Learned estimates of DFT results for real and hypothetical materials (not first-principles results):

Ta2WSiN2 (space group Amm2) | ML-r2SCAN meta-GGA | resistivity ρ at 300 K 36.6 μΩ·cm